Machine-learning estimates, not calculations

{"compound": "I-42d AgAlSe2(101) on P3121 BaZnO2(01-12)", "method": "ML-predicted r2SCAN+rVV10", "separation work [J/m^2]": 1.65}
{"compound": "Pm-3m FeNi3(111) on F-43m ZnTe(111)A", "method": "ML-predicted r2SCAN+rVV10", "remark": "this method failed a lab check: work of separation", "separation work [J/m^2]": 1.63}
{"compound": "GaF₃(011̄2) grown on SrO(100)", "method": "ML-predicted r2SCAN+rVV10", "separation work [J/m^2]": 0.54}
{"compound": "Nb(110) deposited on ZnAl₂O₄(001) (spinel type)", "method": "ML-predicted r2SCAN+rVV10", "remark": "this method failed a lab check: a work of adhesion's change between two substrates", "ideal work of separation (W_sep) [J/m^2]": 1.61}
{"compound": "Ti₂O(0001) grown on InTe(111)", "method": "ML-predicted r2SCAN+rVV10", "separation work [J/m^2]": 2.51}
{"compound": "trigonal La₂O₃(0001) grown on Mg₃BN₃(101̄2)", "method": "ML-predicted r2SCAN+rVV10", "separation work [J/m^2]": 1.68}
{"compound": "C2/m TaAs2(20-1) on F-43m NiMnSb(110)", "method": "ML-predicted r2SCAN+rVV10", "separation work [J/m^2]": 1.97}
{"compound": "Co₂MnSi(110) grown on PrMg(110)", "method": "ML-predicted r2SCAN+rVV10", "separation work [J/m^2]": 3.09}
{"compound": "Fm-3m Pd(110) on Fm-3m CaF2(111)", "method": "ML-predicted r2SCAN+rVV10", "remark": "this method failed a lab check: work of separation", "separation work [J/m^2]": 0.55}
{"compound": "P63/mmc Hf(0001) on P63mc CdSe(0001)B", "method": "ML-predicted r2SCAN+rVV10", "remark": "this method failed a lab check: work of separation", "separation work [J/m^2]": 2.82}
{"compound": "Ca₃Ti₂O₇(110) grown on BiGaO₃(010)", "method": "ML-predicted r2SCAN+rVV10", "separation work [J/m^2]": 0.89}
{"compound": "P3121 IrGe4(0001) on P6/mmm BaAg5(11-21)", "method": "ML-predicted r2SCAN+rVV10", "separation work [J/m^2]": 1.77}
{"compound": "Fd-3m HfW2(100) on I-42m Cu2CdSiTe4(001)", "method": "ML-predicted r2SCAN+rVV10", "remark": "this method failed a lab check: work of separation", "separation work [J/m^2]": 2.91}
{"compound": "Y(0001) deposited on PtSi(011) (MnP type)", "method": "ML-predicted r2SCAN+rVV10", "remark": "this method has passed no lab check, and failed one on pairs that react", "ideal work of separation (W_sep) [J/m^2]": 3.49}
{"compound": "In(101) deposited on LaPO₄(010) (monazite type)", "method": "ML-predicted r2SCAN+rVV10", "remark": "this method failed a lab check: a work of adhesion's change between two substrates", "ideal work of separation (W_sep) [J/m^2]": 0.39}
{"compound": "Ta₂C(0001) grown on MoSe₂(0001)", "method": "ML-predicted r2SCAN+rVV10", "remark": "this method failed a lab check: work of separation", "separation work [J/m^2]": 1.5}
{"compound": "Zn(0001) grown on Ni₃C(101̄4)", "method": "ML-predicted r2SCAN+rVV10", "separation work [J/m^2]": 3.67}
{"compound": "Pm-3m ZrRu(100) on Fd-3m Si(110)", "method": "ML-predicted r2SCAN+rVV10", "remark": "this method failed a lab check: work of separation", "separation work [J/m^2]": 5.03}
{"compound": "Hf(101̄1) grown on AlNbO₄(201̄)", "method": "ML-predicted r2SCAN+rVV10", "remark": "this method failed a lab check: work of separation", "separation work [J/m^2]": 1.61}
{"compound": "Fm-3m YB12(110) on R3c BiAlO3(11-20)", "method": "ML-predicted r2SCAN+rVV10", "remark": "this method failed a lab check: work of separation", "separation work [J/m^2]": 2.77}
{"compound": "MnIr(112) grown on V₃Si(110)", "method": "ML-predicted r2SCAN+rVV10", "separation work [J/m^2]": 5.49}
{"compound": "MgAu(111) grown on Be(0001)", "method": "ML-predicted r2SCAN+rVV10", "separation work [J/m^2]": 2.35}
{"compound": "Os(101̄0) grown on Pt₂Si(100)", "method": "ML-predicted r2SCAN+rVV10", "separation work [J/m^2]": 4.33}
{"compound": "PtSe₂(0001) grown on Ba₃P₄(010)", "method": "ML-predicted r2SCAN+rVV10", "remark": "this method failed a lab check: work of separation", "separation work [J/m^2]": 0.63}
{"compound": "MnGa(001) grown on Hf₂Si(211)", "method": "ML-predicted r2SCAN+rVV10", "separation work [J/m^2]": 3.75}
{"compound": "YP(100) grown on TbZn(100)", "method": "ML-predicted r2SCAN+rVV10", "separation work [J/m^2]": 1.85}
{"compound": "Pnma PtSi(100) on P-4m2 InGaAs2(100) [zincblende (110)]", "method": "ML-predicted r2SCAN+rVV10", "remark": "this method failed a lab check: work of separation", "separation work [J/m^2]": 1.9}
{"compound": "Pm-3n V3Ge(100) on Pnma YF3(010)", "method": "ML-predicted r2SCAN+rVV10", "remark": "this method failed a lab check: work of separation", "separation work [J/m^2]": 0.69}
{"compound": "LaSb(100) grown on Na₃Sb(0001)", "method": "ML-predicted r2SCAN+rVV10", "remark": "this method failed a lab check: work of separation", "separation work [J/m^2]": 0.5}
{"compound": "Co₂MnSi(110) grown on Hf(101̄1)", "method": "ML-predicted r2SCAN+rVV10", "separation work [J/m^2]": 4.27}
{"compound": "Ga₂AsP(001) [zincblende (100)] grown on LaScO₃(100)", "method": "ML-predicted r2SCAN+rVV10", "separation work [J/m^2]": 1.04}
{"compound": "TiAl(101) deposited on Li₂O(110) (antifluorite type)", "method": "ML-predicted r2SCAN+rVV10", "remark": "this method failed a lab check: a work of adhesion's change between two substrates", "ideal work of separation (W_sep) [J/m^2]": 1.39}